Q: What does ML-r2SCAN+U give for Sr2ZnCuTe2F12 [Cm] (at 300 K)?
A: The lattice thermal conductivity κ_l in the absence of isotopic disorder is 0.86 W/mK.

Task: estimate the ML-r2SCAN meta-GGA result for Ti2O3(SO4) [P21] (at 300 K).
Answer: lattice thermal conductivity κ_l in the absence of isotopic disorder 2.23 W/mK

Task: estimate the ML-r2SCAN meta-GGA result for SiPo2 [P-1] (temperature: 300).
Answer: κ_L (avg., isotopically pure, 300 K, r2SCAN-BTE) 0.97 W/mK

Task: estimate the ML-r2SCAN+U result for MgZn6V12O24 [P1] (at 300 K).
Answer: lattice thermal conductivity κ_l in the absence of isotopic disorder 16.8 W/mK

Q: What does ML-r2SCAN+rVV10 give for ZnI2 [I-42d] (temperature: 300)?
A: The κ_L (avg., isotopically pure, 300 K, r2SCAN-BTE) is 0.89 W/mK.

Task: estimate the ML-r2SCAN+U+rVV10 result for Sr5NiO12 [C2/m] (at 300 K).
Answer: lattice thermal conductivity κ_l in the absence of isotopic disorder 3.23 W/mK

Task: estimate the ML-r2SCAN+rVV10 result for SrSc2Te4 [P2/m].
Answer: κ_L (avg., isotopically pure, 300 K, r2SCAN-BTE) 3.5 W/mK

Task: estimate the ML-r2SCAN meta-GGA result for KF [Fm-3m].
Answer: κ_L (avg., isotopically pure, 300 K, r2SCAN-BTE) 6.9 W/mK

Task: estimate the ML-r2SCAN+U result for MnZn3Ge2O3F12 [P-1] (at 300 K).
Answer: lattice thermal conductivity κ_l in the absence of isotopic disorder 3.6 W/mK

Task: estimate the ML-r2SCAN meta-GGA result for SnNb2O3(PO4)2 [R-3c].
Answer: κ_L (avg., isotopically pure, 300 K, r2SCAN-BTE) 1.33 W/mK

Task: estimate the ML-r2SCAN+rVV10 result for SrCaI3Br [P212121] (at 300 K).
Answer: lattice thermal conductivity κ_l in the absence of isotopic disorder 0.46 W/mK

Task: estimate the ML-r2SCAN meta-GGA result for GaAlF6 [R-3] (at 300 K).
Answer: lattice thermal conductivity κ_l in the absence of isotopic disorder 12.2 W/mK

Q: What does ML-r2SCAN+rVV10 give for Ba2PbAs2 [P63/mmc]?
A: The κ_L (avg., isotopically pure, 300 K, r2SCAN-BTE) is 1.42 W/mK.

Task: estimate the ML-r2SCAN meta-GGA result for Sr6LaAl(BO3)6 [R-3] (at 300 K).
Answer: lattice thermal conductivity κ_l in the absence of isotopic disorder 2.07 W/mK

Task: estimate the ML-r2SCAN meta-GGA result for ZrNb4PbN8O2 [C222] (at 300 K).
Answer: lattice thermal conductivity κ_l in the absence of isotopic disorder 8.4 W/mK

Task: estimate the ML-r2SCAN+rVV10 result for Cs2Al7GaSe4S9 [I41/a].
Answer: κ_L (avg., isotopically pure, 300 K, r2SCAN-BTE) 0.64 W/mK

Task: estimate the ML-r2SCAN meta-GGA result for TlLaW2O8 [C2/m].
Answer: κ_L (avg., isotopically pure, 300 K, r2SCAN-BTE) 1.51 W/mK

Task: estimate the ML-r2SCAN meta-GGA result for Ga2SiO5 [Pnnm] (temperature: 300).
Answer: κ_L (avg., isotopically pure, 300 K, r2SCAN-BTE) 5.0 W/mK

Q: What does ML-r2SCAN meta-GGA give for MgTa2O6 [P321] (at 300 K)?
A: The lattice thermal conductivity κ_l in the absence of isotopic disorder is 7.3 W/mK.

Q: What does ML-r2SCAN meta-GGA give for Sr9Ca8YTaO21 [R-3c] (at 300 K)?
A: The lattice thermal conductivity κ_l in the absence of isotopic disorder is 3.4 W/mK.

Q: What does ML-r2SCAN+rVV10 give for Sr6V2Zn3Si3Sb12 [P-31c] (temperature: 300)?
A: The κ_L (avg., isotopically pure, 300 K, r2SCAN-BTE) is 1.57 W/mK.

Task: estimate the ML-r2SCAN meta-GGA result for Li2CaSiO4 [P63cm] (at 300 K).
Answer: lattice thermal conductivity κ_l in the absence of isotopic disorder 7.1 W/mK

Q: What does ML-r2SCAN meta-GGA give for LiBe2AlS4 [Pmn21] (at 300 K)?
A: The lattice thermal conductivity κ_l in the absence of isotopic disorder is 26.3 W/mK.

Q: What does ML-r2SCAN meta-GGA give for Ba3SrRhO6 [R-3c] (at 300 K)?
A: The lattice thermal conductivity κ_l in the absence of isotopic disorder is 3.8 W/mK.